# Approximate values from a learned model for known or invented materials

| crystal | symmetry | system | functional | remark | result |
|---|---|---|---|---|---|
| silver cadmium aluminum telluride (AgCdAlTe3) | P-4, no. 81 | (110) facet, from the bulk band edges | ML-r2SCAN+rVV10 | - | E_vac − E_VBM 5.36 eV |
| melt-quenched amorphous aluminum boron oxynitride (Al0.73B0.27O0.191N0.872) | - | - | ML-r2SCAN with HSE06's shift | a learned potential made the glass; this method failed a lab check | predicted Tauc gap 4.24 eV |